Estimates, from a fitted model

Columns: ML-estimated volume per atom [Å³]; ML-estimated bulk modulus B [GPa]; ML-estimated Debye temperature [K]; ML-estimated thermal conductivity [W/(m K)]; ML-estimated formation enthalpy [eV/atom]
K2ILaCl6: 32.2, 16.8, 160, 0.60, -2.0
Hf3P3Ni4: 13.54, 185, 390, 7.2, -1.0
Sr3RbC2Br7F3: 26.3, 22.0, 160, 0.58, -2.1
Zn3Sc (No. 221): 16.44, 87, 370, 43.1, -0.38
K2Na2Eu4Sb2O13: 14.57, 91, 360, 3.32, -2.6
Tl2Fe3Bi4: 23.6, 47.5, 150, 4.06, 0.11
Zr2CsO7: 16.19, 77, 340, 2.19, -2.6
GaW2: 15.18, 254, 370, 19.0, 0.01
Ca2BeAsBrO5: 14.91, 70, 390, 2.24, -2.6
LaH9AuC3I3 (No. 14): 17.05, 12.7, 160, 1.19, -0.34
Li0.88Nb3O0.4N3.6: 10.58, 238, 480, 15.0, -1.3
CaAgBO3: 12.72, 88, 350, 2.32, -2.3
Yb2Zn12P7: 17.94, 75, 300, 2.97, -0.48
Pb0.9Ba0.1BrF: 22.7, 37.4, 150, 0.472, -1.9
NaTeSeF5: 17.04, 21.6, 210, 0.80, -2.1
Ba2IrSi2O8: 14.63, 94, 360, 2.62, -2.8